Estimated by a model fitted to DFT

{"compound": "ZrGe₂ (010) [Cmcm] on K (111) [Im3̄m]", "method": "ML-estimated r2SCAN+rVV10", "separation work [J/m^2]": 1.24}
{"compound": "MgI₂ (0001) [P3̄m1] on Ba₂OTe (001) [P4/nmm]", "method": "ML-estimated r2SCAN+rVV10", "separation work [J/m^2]": 0.22}
{"compound": "P-3m1 Ta2C(01-11) on R-3 SbI3(10-11)", "method": "ML-estimated r2SCAN+rVV10", "remark": "this method failed a lab check: work of separation", "separation work [J/m^2]": 1.61}
{"compound": "Mg (101̄1) [P6₃/mmc] on LaGa₂ (101̄2) [P6/mmm]", "method": "ML-estimated r2SCAN+rVV10", "separation work [J/m^2]": 1.55}
{"compound": "Ti₅Si₃ (101̄0) [P6₃/mcm] on In (110) [I4/mmm]", "method": "ML-estimated r2SCAN+rVV10", "separation work [J/m^2]": 2.65}
{"compound": "Li(110) on B-ended MgB2(10−14) (aluminium diboride structure)", "method": "ML-estimated r2SCAN+rVV10", "remark": "this method has passed no lab check, and failed one on pairs that react", "ideal work of separation (W_sep) [J/m^2]": 1.96}
{"compound": "P-43m Cu3TaSe4(110) on Pnma CaZrO3(100)", "method": "ML-estimated r2SCAN+rVV10", "separation work [J/m^2]": 0.92}
{"compound": "ScPd₃ (110) [Pm3̄m] on ZnS (110) [F4̄3m]", "method": "ML-estimated r2SCAN+rVV10", "remark": "this method failed a lab check: work of separation", "separation work [J/m^2]": 1.78}
{"compound": "Zr₃O (0001) [R3̄c] on MnAl (001) [P4/mmm]", "method": "ML-estimated r2SCAN+rVV10", "separation work [J/m^2]": 3.92}
{"compound": "Nb₃Sn (110) [Pm3̄n] on Ca₂GeO₄ (010) [Pnma]", "method": "ML-estimated r2SCAN+rVV10", "remark": "this method failed a lab check: work of separation", "separation work [J/m^2]": 1.45}
{"compound": "Fd-3m PrMg2(100) on Pm-3m Na3OCl(100)", "method": "ML-estimated r2SCAN+rVV10", "remark": "this method failed a lab check: work of separation", "separation work [J/m^2]": 1.79}
{"compound": "CsCl (110) [Pm3̄m] on Rb₂O (110) [Fm3̄m]", "method": "ML-estimated r2SCAN+rVV10", "separation work [J/m^2]": 0.39}
{"compound": "NdSe (100) [Fm3̄m] on TaN (101̄0) [P6̄m2]", "method": "ML-estimated r2SCAN+rVV10", "separation work [J/m^2]": 2}
{"compound": "TaN-terminated Ta₂N (101̄1)–Zr (0001) interface", "method": "ML-estimated r2SCAN+rVV10", "remark": "this method has passed no lab check, and failed one on pairs that react", "ideal work of separation (W_sep) [J/m^2]": 3.79}
{"compound": "Nb₃B₂ (100) [P4/mbm] on Ti₅Si₄ (100) [P4₁2₁2]", "method": "ML-estimated r2SCAN+rVV10", "separation work [J/m^2]": 5.02}
{"compound": "P63/mmc Cd(0001) on Pnma Ni2Si(100)", "method": "ML-estimated r2SCAN+rVV10", "separation work [J/m^2]": 2.26}